Estimated by a model fitted to DFT

I4/mcm Hf2Si(211) on P-3m1 CaZn2P2(0001) was studied in ML-estimated r2SCAN+rVV10 (remark: this method failed a lab check: work of separation), where its W_sep equals 1.9 J/m2.
AlTi4N3(0001) [P6_3/mmc]/BaSb2O6(10-11) [P-31m] was studied in ML-estimated r2SCAN+rVV10 (remark: this method failed a lab check: work of separation), where its W_sep equals 5.3 J/m2.
Within ML-estimated r2SCAN+rVV10, Fm-3m Pt(111) on Pm-3m FeNi3(100) is found to have a W_sep of 5.4 J/m2.